Estimated by a model fitted to DFT

film of Ta(100) [Im3̄m] on VRh₃(111) [Pm3̄m] / ML-estimated r2SCAN+rVV10 / work of separation: 5 J/m²
film of BaF₂(111) [Fm3̄m] on SrO(100) [Fm3̄m] / ML-estimated r2SCAN+rVV10 / work of separation: 0.54 J/m²
film of ZnIn₂Se₄(100) [I4̄] on MgO(100) [Fm3̄m] / ML-estimated r2SCAN+rVV10 / work of separation: 0.19 J/m²
film of SrTiO₃(110) [Pm3̄m] on CdTe(110) [F4̄3m] / ML-estimated r2SCAN+rVV10 / work of separation: 0.39 J/m²
film of RuAl(110) [Pm3̄m] on Ba₂PdF₆(100) [Cmce] / ML-estimated r2SCAN+rVV10 (remark: this method failed a lab check: work of separation) / work of separation: 0.98 J/m²
film of LaPb₃(111) [Pm3̄m] on Co₂FeAl(111) [Fm3̄m] / ML-estimated r2SCAN+rVV10 / work of separation: 2.49 J/m²
film of ScAl₃(110) [Pm3̄m] on Cs₂TeCl₆(110) [Fm3̄m] / ML-estimated r2SCAN+rVV10 (remark: this method failed a lab check: work of separation) / work of separation: 1 J/m²
film of HfH₂(112) [I4/mmm] on In(001) [I4/mmm] / ML-estimated r2SCAN+rVV10 / work of separation: 1.55 J/m²
film of GeS(100) [Pnma] on Cs₂S(101) [Pnma] / ML-estimated r2SCAN+rVV10 / work of separation: 0.39 J/m²
film of Ni₃S₂(101̄1) [R32] on AlWO₄(201̄) [C2/m] / ML-estimated r2SCAN+rVV10 (remark: this method failed a lab check: work of separation) / work of separation: 0.61 J/m²
Fm-3m Cu(111) on Fddd Ag2SO4(001) / ML-estimated r2SCAN+rVV10 (remark: this method failed a lab check: work of separation) / work of separation: 1.41 J/m²
Fd-3m Si(111) on F-43m InSb(110) / ML-estimated r2SCAN+rVV10 / work of separation: 1.72 J/m²
film of Ta₂C(011̄1) [P3̄m1] on PbS(100) [Fm3̄m] / ML-estimated r2SCAN+rVV10 (remark: this method failed a lab check: work of separation) / work of separation: 1.98 J/m²
I41/amd MoB(001) on Fd-3m LuRh2(111) / ML-estimated r2SCAN+rVV10 / work of separation: 4.77 J/m²
film of Si(111) [Fd3̄m] on GeSb₂Te₄(0001) [R3̄m] / ML-estimated r2SCAN+rVV10 / work of separation: 1 J/m²
film of PbZrO₃(001) [Pbam] on CsF(100) [Fm3̄m] / ML-estimated r2SCAN+rVV10 / work of separation: 1.59 J/m²
Pm-3m BaNbO3(111) on P-6m2 NbN(10-11) / ML-estimated r2SCAN+rVV10 / work of separation: 2.73 J/m²
film of Zr₂InN(0001) [P6₃/mmc] on TaB₂(101̄1) [P6/mmm] / ML-estimated r2SCAN+rVV10 / work of separation: 4.48 J/m²
P-3m1 MgBr2(0001) on P-3m1 ThCu2P2(0001) / ML-estimated r2SCAN+rVV10 / work of separation: 0.46 J/m²
film of Cu₃Sn(001) [Pmmn] on Cu(100) [Fm3̄m] / ML-estimated r2SCAN+rVV10 / work of separation: 2.52 J/m²
ZrSi(210)–Nb(110) interface / ML-estimated r2SCAN+rVV10 (remark: this method has passed no lab check, and failed one on pairs that react) / work of separation: 3.58 J/m²
film of Ti₃InN(100) [Pm3̄m] on Li(100) [Im3̄m] / ML-estimated r2SCAN+rVV10 / work of separation: 1.57 J/m²
film of LaInO₃(100) [Pnma] on BiInO₃(100) [Pna2₁] / ML-estimated r2SCAN+rVV10 / work of separation: 2.47 J/m²
film of NbAu₂(112̄0) [P6/mmm] on K₂PtS₂(001) [Immm] / ML-estimated r2SCAN+rVV10 (remark: this method failed a lab check: work of separation) / work of separation: 0.6 J/m²
film of CuAu(110) [P4/mmm] on Sr₃SiO(100) [Pnma] / ML-estimated r2SCAN+rVV10 (remark: this method failed a lab check: work of separation) / work of separation: 1.69 J/m²
film of SrN₆(113) [Fddd] on InGaN₂(100) [Pmc2₁] [wurtzite (11-20)] / ML-estimated r2SCAN+rVV10 / work of separation: 0.65 J/m²
film of Ba₄Sb₂O(101) [I4/mmm] on Ar(111) [Fm3̄m] / ML-estimated r2SCAN+rVV10 / work of separation: 0.13 J/m²
film of NbIr(101) [P4/mmm] on PbF₂(111) [Fm3̄m] / ML-estimated r2SCAN+rVV10 (remark: this method failed a lab check: work of separation) / work of separation: 1.4 J/m²
film of Ta₃B₂(100) [P4/mbm] on NdTe(100) [Fm3̄m] / ML-estimated r2SCAN+rVV10 / work of separation: 2.35 J/m²
film of Cs₂HgO₂(001) [I4/mmm] on PtAs₂(100) [Pa3̄] / ML-estimated r2SCAN+rVV10 / work of separation: 0.38 J/m²
F-43m BeSe(100) on Fm-3m Li2Se(111) / ML-estimated r2SCAN+rVV10 / work of separation: 0.78 J/m²
P63/mmc Ti(0001) on Fm-3m Rh2P(110) / ML-estimated r2SCAN+rVV10 / work of separation: 4.71 J/m²